1. LaPaTe₄ [R3̄m, rhombohedral]: ML-HSE06 optical permittivity ε_opt 11.8
2. Al₄Tl₃In₃N₁₀ [P1̄, triclinic]: ML-HSE06 optical permittivity ε_opt 6.49
3. MgBeGa₂Te₂As₂ [P1̄, triclinic]: ML-r2SCAN optical permittivity ε_opt 8.6
4. matlockite-type barium hydride chloride: ML-HSE06 optical permittivity ε_opt 3.33